Surrogate-model predictions

Compound & Theory & Remark & Ideal work of separation [J/m^2] \\
\hline
AlB2-type YSi$_{2}$ (10$\bar{1}$0)/rhombohedral Pd$_{20}$Te$_{7}$ (01$\bar{1}$2) & surrogate r2SCAN+rVV10 & - & 2.9 \\
hexagonal Hf (10$\bar{1}$0)/trigonal TiS$_{2}$ (0001) & surrogate r2SCAN+rVV10 & this method failed a lab check: work of separation & 2.86 \\
Pnma MoGe2(101) on Fd-3m C(100) & surrogate r2SCAN+rVV10 & this method failed a lab check: work of separation & 3.61 \\
cubic ZrB$_{12}$ (111)/rhombohedral LaAlO$_{3}$ (10$\bar{1}$1) & surrogate r2SCAN+rVV10 & this method failed a lab check: work of separation & 1.71 \\
orthorhombic ScGe (010)/cubic K$_{2}$O (111) & surrogate r2SCAN+rVV10 & this method failed a lab check: work of separation & 0.64 \\
TiO$_{2}$ (101) [I4$_{1}$/amd]/cubic ZnGa$_{2}$O$_{4}$ (111) & surrogate r2SCAN+rVV10 & - & 1.43 \\
monoclinic ScAl$_{3}$N$_{4}$ (010) [wurtzite (11-20)]/hexagonal K$_{3}$P (10$\bar{1}$0) & surrogate r2SCAN+rVV10 & - & 0.72 \\
cubic CaS (100)/cubic CsF (100) & surrogate r2SCAN+rVV10 & - & 0.68 \\